Learned estimates of DFT results for known or invented materials (not first-principles results).

ML-r2SCAN and HSE06 gives LiCu(SeO4)F (C2/c) a static dielectric constant of 8.

ML-r2SCAN and HSE06 gives BiF6K2Tl (R3, no. 146) a static dielectric constant of 11.

ML-r2SCAN+rVV10 predicts that AgCl(100)/NaYS2(10-14), coincidence cell 2 (remark: this method failed a lab check) has a work of separation of 1.0 J/m².

ML-r2SCAN+rVV10 with HSE06 band edges gives RuAl(110) in contact with β-NaFeO2-structured LiGaO2(100) an electron barrier of 1.6 eV.